Estimates, from a fitted model

material=Sc₀.₈₄Ti₀.₁₆Al₃ (Pm3̄m, no. 221), property=ML-estimated lattice constant a, value=4.199 Å
In what follows, the ML-estimated lattice parameter a of InTlSe1.28S0.72 (I-42d) is taken as 6.248 Angstrom.
RT ML-estimated lattice constant a of CeNa6Cl9O27 (space group R-3c): 8.0 ångströms